Estimated by a model fitted to DFT

{"formula": "Nb5Se4(100) [I4/m] on a La2O3(0001) [P-3m1] substrate", "xc": "estimated r2SCAN+rVV10", "remark": "this method failed a lab check: work of separation", "interfacial work of separation [J/m^2]": 0.76}
{"formula": "Cu3NbS4(100) [P-43m] on a BaO2(001) [I4/mmm] substrate", "xc": "estimated r2SCAN+rVV10", "interfacial work of separation [J/m^2]": 0.77}
{"formula": "TaAs2(10-1) [C2/m] on a Pa(101) [I4/mmm] substrate", "xc": "estimated r2SCAN+rVV10", "interfacial work of separation [J/m^2]": 3.35}
{"formula": "Fd-3m YRh2(100) on F-43m BeSe(100)", "xc": "estimated r2SCAN+rVV10", "remark": "this method failed a lab check: work of separation", "interfacial work of separation [J/m^2]": 2.46}
{"formula": "Zr5Al3C(10-10) [P6_3/mcm] on a Ni(100) [Fm-3m] substrate", "xc": "estimated r2SCAN+rVV10", "interfacial work of separation [J/m^2]": 4.25}
{"formula": "ZrSi2(001) [Cmcm] on a V2C(111) [Pbcn] substrate", "xc": "estimated r2SCAN+rVV10", "interfacial work of separation [J/m^2]": 3.58}
{"formula": "Sb2TeSe2(0001) [R3m] on a SbI3(0001) [R-3] substrate", "xc": "estimated r2SCAN+rVV10", "interfacial work of separation [J/m^2]": 0.27}
{"formula": "ThTe(110) [Pm-3m] on a PbTiO3(100) [P4mm] substrate", "xc": "estimated r2SCAN+rVV10", "remark": "this method failed a lab check: work of separation", "interfacial work of separation [J/m^2]": 2.5}
{"formula": "P63/mmc Ru(10-10) on P63/mmc Os(10-11)", "xc": "estimated r2SCAN+rVV10", "interfacial work of separation [J/m^2]": 6.23}
{"formula": "TaO2(100) [P4_2/mnm] on a SnTe(100) [Fm-3m] substrate", "xc": "estimated r2SCAN+rVV10", "remark": "this method failed a lab check: work of separation", "interfacial work of separation [J/m^2]": 0.41}
{"formula": "PtIn2(111) [Fm-3m] on a BaTe3(100) [P-42_1m] substrate", "xc": "estimated r2SCAN+rVV10", "remark": "this method failed a lab check: work of separation", "interfacial work of separation [J/m^2]": 1.2}
{"formula": "Pd(111) [Fm-3m] on a Ni2In3(01-11) [P-3m1] substrate", "xc": "estimated r2SCAN+rVV10", "interfacial work of separation [J/m^2]": 3.06}
{"formula": "HfMo2(110) [Fd-3m] on a CdCN2(11-20) [R-3m] substrate", "xc": "estimated r2SCAN+rVV10", "remark": "this method failed a lab check: work of separation", "interfacial work of separation [J/m^2]": 2.38}
{"formula": "Rh(111)–Sr-terminated orthorhombic perovskite-structured SrSnO3(010) interface", "xc": "estimated r2SCAN+rVV10", "remark": "this method failed a lab check: a work of adhesion's change between two substrates", "interfacial work of separation [J/m^2]": 1.1}
{"formula": "TbTe(100) [Fm-3m] on a CdS(11-20) [P6_3mc] substrate", "xc": "estimated r2SCAN+rVV10", "remark": "this method failed a lab check: work of separation", "interfacial work of separation [J/m^2]": 0.7}
{"formula": "Ga(010)–rutile-structured IrO2(110) interface", "xc": "estimated r2SCAN+rVV10", "remark": "this method has passed no lab check, and failed one on pairs that react", "interfacial work of separation [J/m^2]": 2.61}